Learned estimates of DFT results for real and hypothetical materials (not calculations).

crystal; symmetry; functional; refractive index n in the crystallographic c direction at λ = 589 nm
FrHBrCl; Pm; ML-r²SCAN+rVV10 shifted to the HSE06 gap; 1.66
FrCuNpS3; Cmcm; ML-r²SCAN+rVV10 shifted to the HSE06 gap; 2.98